Learned estimates of DFT results for possibly hypothetical materials (not first-principles results)

According to ML-r²SCAN+rVV10, ZnCuSeBr (space group R3m, no. 160) (temperature: 300) has a mean lattice thermal conductivity with one isotope of each element at 300 K by the Boltzmann equation in r2SCAN of 3.8 W/(m K).

At the ML-r2SCAN level, Sc2In3Al3S12 (space group C2/m) (temperature: 300) shows a mean lattice thermal conductivity with one isotope of each element at 300 K by the Boltzmann equation in r2SCAN of 2.41 W/(m K).

According to ML-r²SCAN+rVV10, CuMnS2 (space group P2_12_12_1, no. 19) has a mean lattice thermal conductivity with one isotope of each element at 300 K by the Boltzmann equation in r2SCAN of 2.80 W/(m K).

At the ML-r²SCAN+rVV10 level, CdZnMg2S4 (space group Pmm2, no. 25) (T = 300 K) shows an isotopically pure lattice thermal conductivity of 9.9 W/(m K).

According to ML-r2SCAN, AlNaO2 (space group Cm, no. 8) (T = 300 K) has an isotopically pure lattice thermal conductivity of 9.6 W/(m K).

According to ML-r²SCAN+rVV10, Cs5CdGeBi3Te10 (space group C2/c) (temperature: 300) has a mean lattice thermal conductivity with one isotope of each element at 300 K by the Boltzmann equation in r2SCAN of 0.240 W/(m K).

According to ML-r2SCAN, Zr8Ba3As12C2O52 (space group P-1, no. 2) (T = 300 K) has an isotopically pure lattice thermal conductivity of 0.93 W/(m K).

According to ML-r²SCAN+rVV10, FeAsSe (space group P2_1/c, no. 14) has a mean lattice thermal conductivity with one isotope of each element at 300 K by the Boltzmann equation in r2SCAN of 28.3 W/(m K).

According to ML-r²SCAN+rVV10, Ag3Cd3AlLa2Te3Se6 (space group P2_1/c, no. 14) (temperature: 300) has a mean lattice thermal conductivity with one isotope of each element at 300 K by the Boltzmann equation in r2SCAN of 0.39 W/(m K).

At the ML-r2SCAN level, BaZnYBiO6 (space group P-1) (at 300 K) shows an isotopically pure lattice thermal conductivity of 1.99 W/(m K).

At the ML-r2SCAN level, SrTl3Rb3Br8 (space group R-3m, no. 166) (temperature: 300) shows a mean lattice thermal conductivity with one isotope of each element at 300 K by the Boltzmann equation in r2SCAN of 0.34 W/(m K).

At the ML-r²SCAN+rVV10 level, Ge2Se (space group Cmcm, no. 63) (T = 300 K) shows an isotopically pure lattice thermal conductivity of 11.2 W/(m K).